Estimated by a model fitted to DFT

| Formula | Symmetry | Case | Method | Result |
|---|---|---|---|---|
| ZnS | F-43m | +4 state of mobile interstitial Hf, zinc-blende | estimated r2SCAN | migration barrier 1.86 eV |
| α-Al2O3 | - | S occupying one O site directly beside Cl substituting for O | estimated HSE06 | binding energy in the neutral charge state 0.43 eV |